## amorphous As80Y20 oxide
ML-r2SCAN results
remark: a learned potential made the glass
energy of formation (E_form): -2.17 eV per atom

## amorphous Se-Te (28 at.% Te, balance Se)
ML-r²SCAN+D3 results
remark: a learned potential made the glass
energy of formation (E_form): 0.08 eV per atom

## amorphous Si70Sr19Mg11 oxynitride with 18% N
ML-r2SCAN results
remark: a learned potential made the glass
energy of formation (E_form): -2.64 eV per atom

## amorphous tantalum strontium magnesium oxide (Ta0.67Sr0.27Mg0.06O2.005)
ML-r2SCAN results
remark: a learned potential made the glass
energy of formation (E_form): -3.04 eV per atom

## amorphous Si50Sc36Ti14 oxynitride with 19% N
ML-r2SCAN results
remark: a learned potential made the glass
energy of formation (E_form): -2.81 eV per atom

## amorphous Si25.1Y14.7O36.1N24.1
ML-r2SCAN results
remark: a learned potential made the glass
energy of formation (E_form): -2.46 eV per atom

## amorphous Sb53Sc28La19 oxide
ML-r2SCAN results
remark: a learned potential made the glass
energy of formation (E_form): -2.59 eV per atom

## amorphous lanthanum magnesium silicon oxide (La0.67Mg0.25Si0.08O1.415)
ML-r2SCAN results
remark: a learned potential made the glass
energy of formation (E_form): -3.31 eV per atom

## amorphous La41Si29Sr21Mg9 oxide
ML-r2SCAN results
remark: a learned potential made the glass
energy of formation (E_form): -3.36 eV per atom

## amorphous Si27.5Al11.2O39.8N21.4
ML-r2SCAN results
remark: a learned potential made the glass
energy of formation (E_form): -2.22 eV per atom

## amorphous S-As-Te-Si (14 at.% As, 14 at.% Te and 9 at.% Si, balance S)
ML-r²SCAN+D3 results
remark: a learned potential made the glass
energy of formation (E_form): -0.15 eV per atom

## amorphous S-Se-Ga-Si (30 at.% Se, 18 at.% Ga and 4 at.% Si, balance S)
ML-r²SCAN+D3 results
remark: a learned potential made the glass
energy of formation (E_form): -0.27 eV per atom

## amorphous Se-Si-Te-Mo (27 at.% Si, 19 at.% Te and 5 at.% Mo, balance Se)
ML-r²SCAN+D3 results
remark: a learned potential made the glass
energy of formation (E_form): -0.31 eV per atom

## amorphous As43Si14Sb24Te19
ML-r²SCAN+D3 results
remark: a learned potential made the glass
energy of formation (E_form): 0.06 eV per atom

## amorphous Ge24Ga10S66
ML-r²SCAN+D3 results
remark: a learned potential made the glass
energy of formation (E_form): -0.35 eV per atom

## amorphous Ga49Sr23La19As9 oxide
ML-r2SCAN results
remark: a learned potential made the glass
energy of formation (E_form): -2.72 eV per atom

## amorphous Sb14Ge9As3Se74
ML-r²SCAN+D3 results
remark: a learned potential made the glass
energy of formation (E_form): -0.08 eV per atom

## amorphous S-Ge-Al-Se (14 at.% Ge, 5 at.% Al and 5 at.% Se, balance S)
ML-r²SCAN+D3 results
remark: a learned potential made the glass
energy of formation (E_form): -0.17 eV per atom

## amorphous (Ga0.57La0.34Al0.09)2O3
ML-r2SCAN results
remark: a learned potential made the glass
energy of formation (E_form): -2.83 eV per atom

## amorphous Si21.2Y18.8O38.4N21.6
ML-r2SCAN results
remark: a learned potential made the glass
energy of formation (E_form): -2.63 eV per atom

## amorphous S-Si (24 at.% Si, balance S)
ML-r²SCAN+D3 results
remark: a learned potential made the glass
energy of formation (E_form): -0.46 eV per atom

## amorphous Si85Ti15 oxide
ML-r2SCAN results
remark: a learned potential made the glass
energy of formation (E_form): -2.94 eV per atom

## amorphous As14Sb10Ge9Se67
ML-r²SCAN+D3 results
remark: a learned potential made the glass
energy of formation (E_form): -0.10 eV per atom

## amorphous silicon aluminum oxide (Si0.54Al0.46O1.77)
ML-r2SCAN results
remark: a learned potential made the glass
energy of formation (E_form): -2.99 eV per atom

## amorphous La63Al16Si17Ti4 oxide
ML-r2SCAN results
remark: a learned potential made the glass
energy of formation (E_form): -3.47 eV per atom

## amorphous As-Te-Ge-Se-S (30 at.% Te, 17 at.% Ge, 10 at.% Se and 9 at.% S, balance As)
ML-r²SCAN+D3 results
remark: a learned potential made the glass
energy of formation (E_form): 0.04 eV per atom

## amorphous Se-Sb-Ge (23 at.% Sb and 13 at.% Ge, balance Se)
ML-r²SCAN+D3 results
remark: a learned potential made the glass
energy of formation (E_form): -0.18 eV per atom

## amorphous Se-As-Ge (21 at.% As and 16 at.% Ge, balance Se)
ML-r²SCAN+D3 results
remark: a learned potential made the glass
energy of formation (E_form): -0.10 eV per atom

## amorphous Y27.8Te13.1O41.4N17.7
ML-r2SCAN results
remark: a learned potential made the glass
energy of formation (E_form): -2.32 eV per atom

## amorphous Sb24S14Ga5Se57
ML-r²SCAN+D3 results
remark: a learned potential made the glass
energy of formation (E_form): -0.15 eV per atom

## amorphous La58Al31Si11 oxide
ML-r2SCAN results
remark: a learned potential made the glass
energy of formation (E_form): -3.44 eV per atom

## amorphous silicon magnesium titanium oxide (Si0.58Mg0.32Ti0.1O1.68)
ML-r2SCAN results
remark: a learned potential made the glass
energy of formation (E_form): -2.94 eV per atom